{"compound": "Ca2V2O7(101) on a NiSi(001) substrate", "method": "ML-r²SCAN+rVV10", "remark": "this method failed a lab check", "interface separation energy [J m-2]": 1.29}
{"compound": "I4/mmm NbGa3(001) on Pm-3m CsPbCl3(110)", "method": "ML-r²SCAN+rVV10", "remark": "this method failed a lab check", "interface separation energy [J m-2]": 0.67}
{"compound": "VP(10-10) on a Cu3Sn(021) substrate", "method": "ML-r²SCAN+rVV10", "remark": "this method failed a lab check", "interface separation energy [J m-2]": 1.86}
{"compound": "Li(100) on an OsAs2(101) substrate", "method": "ML-r²SCAN+rVV10", "remark": "this method failed a lab check", "interface separation energy [J m-2]": 2.35}
{"compound": "IrO2(110) on an AlN(11-20) substrate", "method": "ML-r²SCAN+rVV10", "remark": "this method failed a lab check", "interface separation energy [J m-2]": 2.31}
{"compound": "K2S(110) on an YGe(010) substrate", "method": "ML-r²SCAN+rVV10", "remark": "this method failed a lab check", "interface separation energy [J m-2]": 0.80}
{"compound": "BaMg2Sb2(10-11) on a CsPbCl3(100) substrate", "method": "ML-r²SCAN+rVV10", "remark": "this method failed a lab check", "interface separation energy [J m-2]": 0.61}
{"compound": "HfB2(0001) on a PbSe(110) substrate", "method": "ML-r²SCAN+rVV10", "remark": "this method failed a lab check", "interface separation energy [J m-2]": 2.71}
{"compound": "Cu3NbSe4(110) on a Hf(10-11) substrate, lattice match 4", "method": "ML-r²SCAN+rVV10", "remark": "this method failed a lab check", "interface separation energy [J m-2]": 2.59}
{"compound": "P4/mmm MnIr(101) on Pm-3m LaCd(100)", "method": "ML-r²SCAN+rVV10", "remark": "this method failed a lab check", "interface separation energy [J m-2]": 3.14}
{"compound": "Ir4Si5(001) on an AlF3(11-20) substrate", "method": "ML-r²SCAN+rVV10", "remark": "this method failed a lab check", "interface separation energy [J m-2]": 0.76}
{"compound": "Im-3m W(100) on Fd-3m Ge(100)", "method": "ML-r²SCAN+rVV10", "remark": "this method failed a lab check", "interface separation energy [J m-2]": 4.08}
{"compound": "Pt3Si(11-1) on an InAs(111)A substrate", "method": "ML-r²SCAN+rVV10", "remark": "this method failed a lab check", "interface separation energy [J m-2]": 2.02}
{"compound": "Zn3P2(001) on a Ge(110) substrate", "method": "ML-r²SCAN+rVV10", "remark": "this method failed a lab check", "interface separation energy [J m-2]": 1.50}
{"compound": "Pm-3m SrZrO3(100) on P4/nmm AgLaOS(001), fit 3", "method": "ML-r²SCAN+rVV10", "remark": "this method failed a lab check", "interface separation energy [J m-2]": 1.38}
{"compound": "TaRu(101) on an AlSb(110) substrate", "method": "ML-r²SCAN+rVV10", "remark": "this method failed a lab check", "interface separation energy [J m-2]": 2.33}